Estimates for ideal, clean interfaces

{"formula": "fcc Pt(111)/hexagonal Nb₃Te₄(10-10)", "xc": "ML-r²SCAN+rVV10", "work of separation [J/m²]": 2.2}
{"formula": "cubic SrMg(100)/tetragonal ZnF₂(100)", "xc": "ML-r²SCAN+rVV10", "remark": "this method failed a lab check: work of separation", "work of separation [J/m²]": 2.3}